Estimated by a model fitted to DFT

MgO, pair made of Fe on the Mg site and As on the Mg site by ML-predicted DFT-HSE06 -> binding energy (positive if they attract) (As_Mg(+1) + Fe_Mg(0) → As_Mg–Fe_Mg(+1)) 0.45 eV
zinc-blende BN, pair made of Ti on the B site and Ta on the B site by surrogate DFT-HSE06 -> binding energy (positive if they attract) (between neutral defects) 1.56 eV
AlN, pair made of an interstitial C atom and an interstitial C atom by surrogate DFT-HSE06 -> binding energy (positive if they attract) (C_i(-2) + C_i(-2) → C_i–C_i(-4)) -0.11 eV
cuprite Cu2O, pair made of an interstitial H atom and Re on the Cu site by ML-estimated DFT-HSE06 -> binding energy (positive if they attract) (Re_Cu(+1) + H_i(0) → Re_Cu–H_i(+1)) 1.08 eV
theta-Al2O3 (C2/m), Ca on Al's site next to interstitial K by ML-DFT-HSE06 -> binding energy (positive if they attract) (Fermi level at the conduction band's bottom) 0.44 eV
β-Ga2O3 (C2/m), Se on O's site next to interstitial Na by ML-DFT-HSE06 -> binding energy (positive if they attract) (Se_O(0) + Na_i(+1) → Se_O–Na_i(+1)) 0.08 eV
monoclinic HfO2 (P21/c), interstitial Li next to interstitial vanadium (V, which isn't a vacancy) by ML-DFT-HSE06 -> binding energy (positive if they attract) (between neutral defects) 1.1 eV
GaN, pair made of an interstitial Be atom and Nb on the Ga site by ML-DFT-HSE06 -> binding energy (positive if they attract) (Fermi level at mid-gap) -1.05 eV
bixbyite In2O3, pair made of Ti on the In site and Ca on the In site by estimated DFT-HSE06 -> binding energy (positive if they attract) (Ca_In(-1) + Ti_In(+1) → Ca_In–Ti_In(0)) 0.57 eV
4H-CSi, pair made of an interstitial Fe atom and an interstitial Be atom by ML-estimated DFT-HSE06 -> binding energy (positive if they attract) (Fermi level at mid-gap) 0.12 eV
2H-MoS2 (No. 194), pair made of W on the Mo site and Be on the Mo site by surrogate DFT-HSE06 -> binding energy (positive if they attract) (Fermi level at mid-gap) -0.1 eV
rutile TiO2 (P42/mnm), La on Ti's site next to Mg on Ti's site by surrogate DFT-HSE06 -> binding energy (positive if they attract) (La_Ti(+1) + Mg_Ti(-2) → La_Ti–Mg_Ti(-1)) 0.59 eV